Estimates, from a fitted model

# ML-estimated linear thermal expansion coefficient [×10⁻⁶ K⁻¹]
RbLu(WO₄)₂, 9.9
mercurous hydride, 35.2
LiC2(PO4)3, 21.3
NaNd(SiO3)2, 10.8
DySnO₄, 7.9
SrGa2GeSe6, 11.3
Nb₁₀Si₇, 8.3
Rb₃MnH₅, 25.4
CeAu₀.₂₇Si₂.₇₃C, 9.3
Mo₂NiTe, 10.7
CsSr₂I₅, 35.0
La₁.₆Dy₀.₄NiO₄.₁₅, 12.4
Li₂₄Si₁₃₆, 6.4
N3Si, 10.2
Ba0.1Cd0.9F2 (Fm-3m), 18.8
Cs₀.₁₂K₁.₈₈SO₄, 35.9